Estimates, from a fitted model

For each compound: ML-estimated bandgap [electron-volts]; ML-estimated melting point [K]; ML-estimated atomic volume [Å³]; ML-estimated bulk modulus K [gigapascals]; ML-estimated thermal conductivity κ [W m⁻¹ K⁻¹]
In0.8Au0.2Sb2Se4Br (C2/m): 1.33 830 27.5 27.5 0.60
AlAs₀.₉₅P₀.₀₅: 2.16 1900 22.6 75 35
Mn₀.₉₀₂₁Pd₀.₀₂₇₉Se: 2.49 1500 23.5 46.0 3.7
MgCaPdO₄: 1.81 1700 11.44 139 4.2
NdSb₂P₃: 0.47 1200 24.1 55 2.4
Eu₂ZnGe₂Te₆O: 1.07 1000 29.7 32.2 0.8
RbSnAs: 0.59 930 33.2 28.9 1.4
SiOsTe: 0.97 1600 18.75 139 10
Dy2.1Ta3Bi4.9O18: 3.15 1700 14.01 106 1.0
Rb₀.₀₆Cs₀.₉₄ErZnSe₃: 2.53 1500 29.5 27.3 0.9
Li2Se0.95O0.05: 3.80 1500 17.49 36.0 5.7
CsCeZnSe₃: 2.41 1500 31.8 23.4 0.9
In1.5Ga0.5HgSe4: 1.56 1100 27.3 35.7 1.0
ZnAlPS: 2.86 1900 20.1 81 12
As₀.₉₅Pd₀.₀₅: 0.69 780 21.6 54 5.9
TlBi₀.₃Sb₀.₇Te₂: 0.15 860 33.0 35.6 0.78
Na2.9K0.1Sb: 1.13 1100 29.6 21.3 1.5
Ir₀.₉₉Cu₀.₀₁S₂: 0.90 1700 16.64 140 15
CsAsSe₆: 1.74 660 30.8 12.9 0.56
PdSiS3: 2.04 1100 21.0 26.2 8
NbNaTe2O7: 3.54 1200 14.49 46.0 1.3
Na₀.₇₅Li₀.₂₅F: 11.20 1100 11.44 50 8
Si₀.₉₅Sn₀.₀₅: 0.96 1400 20.8 90 34
Bi₄Te₄BrCl₃: 0.67 790 32.4 26.6 0.64
Lu₀.₇₁Tm₀.₂₉VO₄: 3.65 2000 12.92 142 6.2
HgCu₂(ScO₃)₂: 2.05 1600 11.95 131 3.0
SrSc₂S₄O₁₂: 5.25 1100 14.75 33.3 2.3
Cd₀.₀₄In₀.₉₆Te₀.₀₅As₀.₉₅: 0.56 1100 28.1 58 7.2
Ba₄Te₇Cd₂ (P2₁/c): 1.76 1300 36.5 30.5 0.64
DyP₀.₀₆V₀.₉₄O₃: 1.59 2400 11.28 183 4.2
B₁₄RhN: 2.29 2100 7.54 215 25
SrAl₂Ge₀.₄Sn₀.₆Se₆: 2.35 1200 26.3 34.7 0.61